formula, space group, case, method, remark, result
stack of two In2S5 monolayers, -, -, ML-r2SCAN+rVV10, this method failed a lab check, ideal work of separation 0.380 J/m2
Fe(110) on MgB-terminated aluminium diboride-structured MgB2(10−14), -, -, ML-r2SCAN+rVV10, this method failed a lab check, work of separation W_sep 3.20 J/m2
amorphous HfTiO4 on Ga2AsSb, -, -, ML-r2SCAN with hybrid band edges, a learned potential made the glass; this method failed a lab check, conduction band offset E_c(HfTiO4) − E_c(Ga2AsSb) 1.53 eV
Cr4Ti5SnO18, P1, -, "ML-r2SCAN, with HSE06's ε∞", -, static ε_r 23.8
P-421c Pd4S(110) on R3m GeTe(11-20), -, -, ML-r2SCAN+rVV10 with HSE06 band edges, this method failed a lab check, E_c − E_F at the interface 0.67 eV
(131) Sr2InGe surface, "Amm2, No. 38", -, ML-DFT (r2SCAN), -, WF 3.13 eV
Si0.25Ge0.75/AlAs0.6875P0.3125 on Si(001), -, -, ML-HSE06+SOC, this method failed a lab check, valence band offset E_v(Si0.25Ge0.75) − E_v(AlAs0.6875P0.3125) 1.12 eV
junction between LaScO3 and BaHfxSn1−xO3 (x = 0.5) (substrate: KTa0.75Sb0.25O3(001)), -, -, an ML model of a dielectric-dependent hybrid+SOC, this method failed a lab check, conduction band offset E_c(BaHf0.5Sn0.5O3) − E_c(LaScO3) 0.17 eV
CuPd(110) on lithiophosphate-structured Li3PO4(010), -, -, ML-r2SCAN+rVV10, this method failed a lab check, work of separation W_sep 0.70 J/m2
La2CrFe2Si2Ir5, "P2_1/c, No. 14", -, ML-DFT (r2SCAN), -, bulk elastic modulus 173 GPa
amorphous Sb42Ge19S35Se4, -, -, ML-r2SCAN+rVV10, a learned potential made the glass, Young's modulus (Y) 27.7 GPa
WAlCN, P63mc, interstitial W, ML-hybrid DFT (HSE06), further charges may be stable, trap level E_t − E_v (-1/0) 1.30 eV
RbCl(110) on top of MnO2(100), -, -, ML-r2SCAN+rVV10 with HSE06 band edges, -, valence band offset E_v(RbCl) − E_v(MnO2) 0.03 eV
a-GaScOx (Ga:Sc = 84:16), -, -, an ML model of a learned potential, -, mass per unit volume 4.23 g/cm^3
MgCu4P2, R-3m, -, ML-DFT (r2SCAN), -, estimated band-gap energy 0.00 eV
Y2Pd4Pt3Au, P-4m2, -, ML-DFT (r2SCAN), -, bulk elastic modulus 158 GPa